ML estimates for known or invented materials (not simulated directly):

- monoclinic Au4Zn3Pt (C2/m): ML-r2SCAN interband part of Im ε(ω) at a photon energy of 1.5 eV 18